# Estimates from a network trained on simulations for possibly hypothetical materials (not simulated directly)

compound & symmetry & system & theory & remark & result \\
\hline
CsUO3Br & P2_1/m & - & ML-r²SCAN shifted to the HSE06 gap with spin–orbit coupling & - & estimated onset above band gap 0.058 eV \\
La3GdO6 & R-3 & - & ML-GW (G0W0@r²SCAN) & - & estimated least direct gap with spin-orbit coupling 5.91 eV \\
CrMn2NiN & P-4m2 & - & ML-r2SCAN & - & Young's modulus 200 GPa \\
Na2HgSiSeS3 & Cm & absolute temperature 300 K & ML-r2SCAN & - & median lifetime (heat carriers) 6.0 ps \\
Ba3TiMo2O9 & P1 & - & ML-r²SCAN+U & - & distance to the next valence band of its spin 0.027 eV \\
BaRhGe3 & I4mm & - & ML-r2SCAN & - & mean interband ε2 from 800 to 2500 nm 43.8 \\
NaLi2YBr6 & P-6m2 & - & ML-r²SCAN+rVV10 shifted to the HSE06 gap & - & birefringence at long wavelengths 0.0182 \\
BaCuFeSe3 & P2_1 & - & ML-HSEsol & - & magnetic moment 0.000 μB per atom \\
Ti2PdP2 & P6_3/mmc & - & ML-r2SCAN & - & interband ε2 (5 eV) 8.6 \\
RuPbSi & F-43m & - & ML-r2SCAN & - & interband ε2 (3 eV) 13.1 \\
Ca3In12Ga12Cu3As28 & P-1 & - & ML-r2SCAN & - & magnetic moment 0.000 μB per atom \\
CsDyS2 & R-3m & - & ML-r²SCAN+rVV10 & 4f levels left out & estimated gap slope with log volume 2.17 eV \\